Calculated results with some random noise added

The As_B-Be_B complex in cubic BAs was studied in approximate HSE06, where its binding energy of the 0 complex equals 0.37 eV.